Approximate values from a learned model for real and hypothetical materials (not calculations):

ML-r2SCAN predicts that V₂As₂₄O₄₁ [P222] has a bulk modulus of 27.2 GPa.